Estimated by a model fitted to DFT

{"compound": "crystalline InGaZnO4, with Ga and Zn ordered in rows", "system": "tantalum in place of one zinc atom next to a hydrogen interstitial", "method": "ML-predicted HSE06", "reaction energy gain for Ta_Zn(+2) + H_i(+1) → Ta_Zn–H_i(+3) [eV]": -0.5}
{"compound": "c-Si", "system": "Sc_Si substitution beside arsenic at a silicon site", "method": "estimated HSE06", "pair binding energy for a Fermi level at the valence band's top [eV]": 0.7}
{"compound": "wurtzite AlN", "system": "Mn_Al-Si_Al complex", "method": "surrogate HSE06", "binding energy (positive if they attract) (Mn_Al(0) + Si_Al(+1) → Mn_Al–Si_Al(+1)) [eV]": 0.13}
{"compound": "4H-SiC", "system": "nearest-neighbor pair of a Ti_Si substitution and a Ca_C substitution", "method": "estimated HSE06", "complex binding energy, Ca_C(-1) + Ti_Si(0) → Ca_C–Ti_Si(-1) [eV]": 1.09}
{"compound": "quartz-type GeO2", "system": "Cl occupying one O site adjacent to a single La atom replacing Ge", "method": "surrogate HSE06", "binding energy (positive if they attract) (Cl_O(+1) + La_Ge(+1) → Cl_O–La_Ge(+2)) [eV]": 0.71}
{"compound": "rhombohedral LaAlO3", "system": "nearest-neighbor pair of a nitrogen interstitial and titanium substituting for lanthanum", "method": "surrogate HSE06", "E_B (neutral) [eV]": 1.9}
{"compound": "CaF2", "space_group": "Fm-3m", "system": "S_F-V_F complex", "method": "surrogate HSE06", "binding energy of the pair in charge state +5 [eV]": -0.95}
{"compound": "zinc-blende SiGe", "system": "Be-on-Si substitution with a vacancy on the Ge sublattice as its nearest neighbour, an ordered alloy", "method": "estimated HSE06", "binding energy (positive if they attract) (Be_Si(-2) + v_Ge(0) + 2 h⁺ → Be_Si–v_Ge(0)) [eV]": 1.14}